ML-DD-RSH-CAM gives an yttrium dopant on a neptunium site in NpSc6O12 (R-3, No. 148) (remark: further charges may be stable) a trap level Et − Ev (+/0) of 1.6 eV.
ML-r²SCAN gives Fe3Ga3ScYO12 (P1, No. 1) a shear modulus of 79 GPa.
ML-r2SCAN with HSE06's shift gives amorphous Ge33Se34Te33 (remark: a learned potential made the glass; this method failed a lab check) a predicted optical band gap (Tauc) of 0.9 eV.
ML-r²SCAN gives the Sn3GeO4 (310) surface (I-4, No. 82) (from the bulk band edges) an IP of 5.0 eV.
ML-r2SCAN+U predicts that GdCu12B7O24 (P6/m) has a predicted band gap of 1.5 eV.
ML-r²SCAN gives the AlGaN2 (10-10)/V interface an interfacial energy of 0.4 J/m².
ML-HSE06 predicts that NiCdLi2F6 (R3, No. 146) has a predicted band gap of 5.7 eV.
ML-r²SCAN gives C and Au on each other's sites in Ti4AuInC2 (P-6m2) (charge: 0) a formation energy of a close antisite pair of 3.2 eV.
ML-PBEsol+SOC predicts that SrIr2Bi9 (Cmmm) has a bulk resistivity at room temperature of 134 μΩ-cm.
ML-r2SCAN+rVV10 predicts that amorphous Se0.47Si0.27Te0.17Sn0.09 (remark: a learned potential made the glass) has a density of 4.0 g cm⁻³.
ML-r2SCAN+D3 predicts that amorphous Ga0.53Te0.33Ge0.14 (remark: a learned potential made the glass) has a formation energy of -0.2 eV per atom.
ML-HSE06 gives a magnesium dopant on a lanthanum site in lanthanum scandate (LaScO3) (Pnma, No. 62) (remark: further charges may be stable) a trap level Et − Ev (+/0) of 0.6 eV.
ML-r²SCAN predicts that amorphous indium lanthanum oxide (La/(In+La) = 0.21) (remark: a learned potential made the glass) has an ε(0) of 18.
ML-r²SCAN predicts that LaZrIn2 (Pmmm) has a bulk resistivity at room temperature of 42 μΩ-cm.
ML-r²SCAN predicts that Ba17O16 (I4/m, No. 87) has a predicted band gap of 0.0 eV.
ML-r2SCAN with HSE06 band edges predicts that the GaP (100)/HfN interface (remark: this method failed a lab check) has an electron injection barrier of 1.1 eV.
ML-r²SCAN predicts that H23C17N3O6 (I-4, No. 82) has a directionally averaged lattice thermal conductivity κl at 300 K for a monoisotopic composition (Peierls–Boltzmann equation, r2SCAN) of 1.3 W m⁻¹ K⁻¹.
ML-r2SCAN with HSE06 band edges gives the indium vacancy in In2BaSb4 (Pnma, No. 62) (at the defect's most favorable μ limit) (remark: further charges may be stable) a defect formation enthalpy with the Fermi energy at midgap of 0.9 eV.
ML-r2SCAN with HSE06's shift gives amorphous tin aluminum oxynitride (Sn0.72Al0.28O0.949N0.607) (remark: a learned potential made the glass; this method failed a lab check) a predicted optical band gap (Tauc) of 2.3 eV.
ML-r²SCAN gives Ni6Ir (P63/m) (remark: without LO-TO splitting) a maximum zone-center phonon frequency (no LO-TO splitting) of 280 1/cm.
an ML model of the study of adsorption in HSE06+D4 (starting from r2SCAN's structures) predicts that the TcSr4O6 (10-11) surface (R-3c, No. 167) has a F adsorption energy (HSE06+D4) of -2.0 eV.
ML-r2SCAN+U+rVV10 gives CuF5 (C2/c, No. 15) a hole effective mass mh* of 6 m_e.
ML-r2SCAN+rVV10 predicts that the fcc Pt (110)/tetragonal CuGaSe2 (103) interface, coincidence cell 2 (remark: this method failed a lab check) has a work of separation W_sep of 2.5 J/m².
ML-r2SCAN+D3 gives amorphous Se0.48Al0.26Sb0.16Si0.1 (remark: a learned potential made the glass) a predicted gap without tail states of 1.9 eV.